ML estimates for known or invented materials (not simulated directly)

## TiFeRuGe (C2/c, #15)
ML-DFT (r2SCAN) results
isotopically pure average lattice thermal conductivity at 300 K (r2SCAN, BTE): 23.1 W/(m K)

## Ca$_{3}$Y$_{2}$HfCuO$_{8}$ (P$\bar{3}$m1, #164)
ML-DFT (r2SCAN) results
isotopically pure average lattice thermal conductivity at 300 K (r2SCAN, BTE): 3.5 W/(m K)

## MgS$_{2}$ (Pa$\bar{3}$, #205), temperature: 300 K
ML-DFT (r2SCAN) results
lattice thermal conductivity without isotope scattering: 11.9 W/(m K)

## Mg3Sc7Ta3Fe2O24 (P-1), at 300 K
ML-r2SCAN+U results
lattice thermal conductivity without isotope scattering: 5.0 W/(m K)

## NaY(SO$_{4}$)$_{2}$ (Cc, #9), temperature: 300 K
ML-DFT (r2SCAN) results
lattice thermal conductivity without isotope scattering: 1.11 W/(m K)

## B4As2O9 (P3), temperature: 300
ML-DFT (r2SCAN) results
isotopically pure average lattice thermal conductivity at 300 K (r2SCAN, BTE): 3.9 W/(m K)

## Sr$_{4}$EuTiZnO$_{8}$F (C2/m, #12), temperature: 300 K
ML-DFT (r2SCAN) results
lattice thermal conductivity without isotope scattering: 1.93 W/(m K)

## LaCdBiC$_{8}$ClF$_{8}$ (P$\bar{1}$, #2), temperature: 300 K
ML-r2SCAN+rVV10 results
lattice thermal conductivity without isotope scattering: 2.14 W/(m K)

## Ga$_{31}$BiAs$_{8}$P$_{24}$ (R3m, #160), temperature: 300
ML-DFT (r2SCAN) results
isotopically pure average lattice thermal conductivity at 300 K (r2SCAN, BTE): 18.1 W/(m K)

## ordered Al$_{0.5}$Ga$_{0.5}$CdCuS$_{3}$ (I$\bar{4}$2d, #122), temperature: 300 K
ML-r2SCAN+rVV10 results
lattice thermal conductivity without isotope scattering: 4.1 W/(m K)

## HgB$_{4}$P$_{4}$Se (R3m, #160), temperature: 300 K
ML-DFT (r2SCAN) results
lattice thermal conductivity without isotope scattering: 12.5 W/(m K)

## CaIn2Te4 (Cccm), at 300 K
ML-r2SCAN+rVV10 results
lattice thermal conductivity without isotope scattering: 1.00 W/(m K)